Read every value below as a machine-learned estimate of what the stated method would give, not as a calculation or measurement. Some random noise has been added.

The surrogate DFT-HSE06 pairing energy (neutral defects, positive = bound) for the (Ru_Si–Ag_i) defect complex in elemental silicon-I is 1.7 eV.
The surrogate DFT-HSE06 data give the binding energy (positive if they attract) (between neutral defects) for a pair made of Al-site P and O-site Si in theta-Al2O3 as 2.9 eV.
Within surrogate DFT-HSE06, the pair binding energy (positive means attraction) for neutral pair from neutral constituents for a substitutional hydrogen impurity at the tellurium site adjacent to a substitutional vanadium impurity at the zinc site in zincblende ZnTe comes to 0.8 eV.
The binding energy (positive if they attract) (between neutral defects) for a vacancy of La next to Si on La's site in hexagonal La2O3 (P-3m1), according to surrogate DFT-HSE06, is about 3.8 eV.
As for Ru(0001) bonded to SrO(110) (rock salt structure) with an amount of C equivalent to 0.11 ML in between (remark: not checked against measurements), the impurity-modified work of separation with surrogate DFT-r2SCAN comes out at 1.1 J m-2.
In this work, the energy of segregation (dopant at the optimal interface site minus dopant in the semiconductor) for the Y$_{2}$Au (relaxed from COD 2018284)/Si(001) heterointerface hosting interstitial Na (remark: an idealized interface) at the surrogate DFT-r2SCAN level is about -1.4 eV.
As for the SeMg2V cluster in silicon-I (remark: all defects neutral), the total cluster binding energy with surrogate DFT-HSE06 comes out at 6.4 eV.
For the Nb interstitial located at the Si(001)/a-Hf$_{0.5}$Zr$_{0.5}$O$_{1.45}$N$_{0.36}$ boundary (remark: an idealized interface; a learned potential made the glass), surrogate DFT-r2SCAN gives the segregation energy (final minus initial energy as the dopant leaves the semiconductor interior for the best interface site) as about -1.62 eV.
Next is a layer of K(110) on a substrate of TiAl-ended Ti$_{3}$AlC(001) (antiperovskite structure) with Mg at a dose of 8.7e14 cm^-2 sandwiched between them (remark: not checked against measurements), where surrogate DFT-r2SCAN puts the work of separation after relaxation at about 0.6 J m-2.
The predicted association energy for neutral pair from neutral constituents (isolated defects minus complex) for the Ru_Ge–Co_i center in Ge, using surrogate DFT-HSE06, is 1.2 eV.
We report the surrogate DFT-HSE06 binding energy (positive if they attract) (between neutral defects) for Si on Te's site next to interstitial Mn in zinc-blende CdTe (F-43m) as 2.91 eV.
The segregation energy (negative when the best interface site is more stable than a site inside the semiconductor) that surrogate DFT-r2SCAN assigns to Hf$_{4}$CuSi$_{4}$ on Si(001) with substitutional As at the interface (remark: an idealized interface) is -1.1 eV.
The short answer is that the surrogate DFT-HSE06 binding energy Eb (> 0 is attractive) for neutral defects for a fluorine atom occupying an oxygen lattice site adjacent to an antimony atom occupying an oxygen lattice site (F_O–Sb_O) in monoclinic ZrO2 (No. 14) is about 2.01 eV.
At the surrogate DFT-HSE06 level, the E_bind for neutral defects (> 0 is attractive) for the complex formed by a Nb dopant on a Si site and a B dopant on a Si site in zinc-blende SiGe (ordered alloy phase) is about 0.9 eV.
What does surrogate DFT-HSE06 give for the binding energy for neutral defects (positive = bound) of a beryllium–fluorine defect pair (Be$_{\mathrm{Si}}$–F$_{\mathrm{i}}$) in diamond cubic silicon? 2.1 eV.
Modelling substitutional Mn on the Hf site adjacent to the vanadium interstitial in hafnon (HfSiO$_4$) with surrogate DFT-HSE06, one finds that the binding energy of the complex (neutral defects, > 0 is attractive) is 9.18 eV.
The surrogate DFT-HSE06 prediction for the E_b (neutral defects, positive = bound) of a defect pair of a substitutional Au atom and interstitial O (Au_Si–O_i) in diamond cubic silicon is 0.6 eV.
We report the surrogate DFT-HSE06 E_b (positive = bound) for neutral pair from neutral constituents for Mg on Sr's site next to Se on O's site in tetragonal SrTiO3 (I4/mcm) as 1.9 eV.
